Neural-network predictions for possibly hypothetical materials

Task: estimate the ML-DFT-r2SCAN result for AsAuBe8Ir2O20W (R-3m).
Answer: E_f -1.97 eV/atom

Task: estimate the ML-DFT-HSE06 result for MgO12Ti4Zn3 (Im-3).
Answer: predicted energy band gap 3.61 eV

Q: What does ML-r²SCAN+rVV10 give for amorphous Sn55P45 oxide (remark: a learned potential made the glass)?
A: The ΔE_form is -2.02 eV/atom.

Q: What does ML-DFT-PBEsol give for BeFe4Mo2Nb (Pm)?
A: The modulus of rigidity (G) is 100 GPa.